Al0.25Ga0.75P/AlAs on In0.0625Ga0.9375P(001) by ML-HSE06 + spin-orbit coupling (remark: this method failed a lab check) -> electron barrier from the first layer into the second -0.33 eV
amorphous aluminum germanium magnesium oxynitride (Ge/(Al+Ge+Mg) = 0.34, Mg/(Al+Ge+Mg) = 0.27, N/(N+O) = 0.1) by an ML model of a learned potential -> density 3.30 g/cm³
(001) monoclinic ordered CaSn₀.₅Ge₀.₅Te₂ surface (P2/m, #10), from the bulk band edges by ML-HSE06 -> ionization potential 4.58 eV
monoclinic CaP₂ (P2₁/c, #14) by ML-r2SCAN -> predicted band gap 0.94 eV
junction between InN and In₀.₁₈₇₅Al₀.₅Ga₀.₃₁₂₅N (substrate: GaN(0001)) by ML-HSE06 + spin-orbit coupling (remark: this method failed a lab check) -> hole barrier from the first layer into the second 0.92 eV
Al0.25Ga0.75P/MgSe on ZnS(110) by ML-HSE06 + spin-orbit coupling (remark: this method failed a lab check) -> hole barrier from the first layer into the second 1.02 eV
C8H5SbO4 (P-1) by ML-r2SCAN+rVV10 -> shear modulus 7.1 GPa
monoclinic Sc₄CoNiP₂ (Pm, #6) by ML-r2SCAN -> energy of formation -1.00 eV per atom
(111) monoclinic Zr₂Ga₉Ge₅Ru surface (C2/m, #12) by ML-r2SCAN -> surface energy 0.88 J/m²
stack with a mixed oxide of cesium (50%) and zirconium (50%) between amorphous SiO₂ and amorphous HfO₂ by ML-r2SCAN (remark: a learned potential made the glass; this method failed a lab check; the HfO2 is largely crystalline) -> threshold shift -1.140 V
rhombohedral CdCl₂ (0001)/cubic LiCl (100) heterostructure by ML-r2SCAN+rVV10 with HSE06 band edges -> valence offset (film less substrate) -0.91 eV
monoclinic ordered La₂Hf₀.₅Zr₀.₅AlO₆ (P2₁/c, #14) by ML-r2SCAN+U -> bulk modulus 178 GPa
orthorhombic CsZn₂SnP₃ (Ama2, #40), for T = 300 K by ML-r2SCAN -> isotopically pure lattice thermal conductivity 3.7 W/(m K)
(0001) rhombohedral Ti₆SiZn₃Sn₆Al₁₂ surface (R3̄, #148) by an ML model of the study of adsorption in HSE06 (starting from r2SCAN's structures) -> adsorption energy of OH by HSE06 -0.33 eV
Hg3Bi4In2 (P-1), (001) surface by ML-r2SCAN+rVV10 -> work function 4.13 eV
orthorhombic titanium sesquioxide (Ti₂O₃) (Pnma, #62), (101) facet, from the bulk band edges by ML-r2SCAN+U -> ionization potential 4.29 eV